# Neural-network predictions for possibly hypothetical materials (not calculations)

According to ML-r²SCAN, Ti3VB7Mo3Ir [Pm] has a predicted electronic band gap of 0.0 eV.

At the ML-r²SCAN level, a neutral vacant thulium site in Tm$_{2}$O$_{3}$ [Pnma] (Tm-rich) shows a formation energy E$_{f}$ of 12.7 eV.

According to ML-r2SCAN+rVV10, double-layer CdBr$_{2}$ (remark: this method failed a lab check) has a work of separation of 0.18 J/m².

According to ML-r²SCAN, Zr4SeAlC2 [P-6m2, no. 187] has a bulk modulus B$_{0}$ of 144 GPa.